Estimates for ideal, clean interfaces

[ML-predicted r2SCAN+rVV10] gallium oxide (100) (C2/m)/Li₂PdO₂ (001) (Immm) junction: W_sep = 1.1 J/m²
[ML-predicted r2SCAN+rVV10] rhenium (101̄0) (P6₃/mmc)/Y₃Ge₅ (010) (Fdd2) junction: W_sep = 3.3 J/m²
[ML-predicted r2SCAN+rVV10] P63/mmc Ti2AlC(0001) on Cmcm CaSO4(100) (remark: this method failed a lab check: work of separation): W_sep = 1.1 J/m²
[ML-predicted r2SCAN+rVV10] Pnma SrRuO3(010) on Pnma ZrGe(010): W_sep = 3.4 J/m²
[ML-predicted r2SCAN+rVV10] Pnma GdGaO3(100) on Pa-3 RuS2(100): W_sep = 1.1 J/m²
[ML-predicted r2SCAN+rVV10] ScAlN₂ (110) (Pmc2₁) [wurtzite (10-10)]/thallium hexachloroplatinate (110) (Fm3̄m) junction: W_sep = 0.7 J/m²
[ML-predicted r2SCAN+rVV10] tantalum (111) (Im3̄m)/dirhodium phosphide (110) (Fm3̄m) junction: W_sep = 4.7 J/m²
[ML-predicted r2SCAN+rVV10] rhenium (101̄0) (P6₃/mmc)/beryllium oxide (0001)B (P6₃mc) junction (remark: this method failed a lab check: work of separation): W_sep = 2.1 J/m²
[ML-predicted r2SCAN+rVV10] molybdenum ditelluride (0001) (P6₃/mmc)/KPrS₂ (0001) (R3̄m) junction: W_sep = 0.2 J/m²
[ML-predicted r2SCAN+rVV10] Fm-3m Co(111) on P42/mnm ZnF2(101) (remark: this method failed a lab check: work of separation): W_sep = 0.9 J/m²
[ML-predicted r2SCAN+rVV10] rubidium calcium fluoride (100) (Pm3̄m)/lithium fluoride (100) (Fm3̄m) junction: W_sep = 0.4 J/m²
[ML-predicted r2SCAN+rVV10] titanium diboride (0001) (P6/mmm)/Zr₃Si (110) (P4₂/n) junction: W_sep = 7.2 J/m²
[ML-predicted r2SCAN+rVV10] Pt₂Ge₃ (001) (Pnma)/Ag₂BaSnS₄ (010) (I222) junction (remark: this method failed a lab check: work of separation): W_sep = 1 J/m²
[ML-predicted r2SCAN+rVV10] barium titanate (110) (P4mm)/yttrium fluorosulfide (101̄0) (P6₃/mmc) junction: W_sep = 1.2 J/m²
[ML-predicted r2SCAN+rVV10] R-3m Y2C(0001) on Fm-3m Rb2TeCl6(111) (remark: this method failed a lab check: work of separation): W_sep = 2.8 J/m²
[ML-predicted r2SCAN+rVV10] ZrRu (100) (Pm3̄m)/platinum (100) (Fm3̄m) junction: W_sep = 6.2 J/m²